The following values are all machine-learning estimates of the named functional's results, rather than calculations or measurements. Some random noise has been added.

Modelling a layer of Cr(110) on a substrate of TaC(110) (rock salt type) with H impurities at 4.8e14 cm⁻² sandwiched between them (remark: not checked against measurements) with ML-estimated DFT-r2SCAN, one finds that the relaxed separation work is 4.6 J/m².
Q: What is the ML-estimated r2SCAN+rVV10 impurity-modified work of separation for the In(101)/ZnO(11-20) (wurtzite type) interface after the addition of B at a coverage of 1 ML (remark: this method failed a lab check: a work of adhesion's change between two substrates)? A: 0.74 J/m².
For a vacancy of Al next to In on La's site in rhombohedral LaAlO3 (R-3c), the binding energy (isolated defects minus complex) for neutral pair from neutral constituents at the ML-estimated DFT-HSE06 level of theory is about 0.2 eV.
Within the ML-estimated DFT-HSE06 approximation, the binding energy of the complex for neutral defects (isolated defects minus complex) for interstitial Ag next to interstitial Cu in 2H-MoS2 (P63/mmc) takes the value 0.3 eV.
Next is the Liᵢ-V_Sc associate in C-type Sc₂O₃, where ML-estimated DFT-HSE06 puts the association energy (energy cost of separating the pair) for neutral pair from neutral constituents at about 6.0 eV.
The value we adopt for the ML-estimated r2SCAN+rVV10 relaxed separation work (lower of the values for leaving the impurity on the film or on the substrate) of an interface holding 8.8e14 atoms/cm² of F between Ir(111) and BaO-terminated BaSnO3(001) (cubic perovskite type) (remark: this method failed a lab check: a work of adhesion's change between two substrates) is 0.9 J/m².
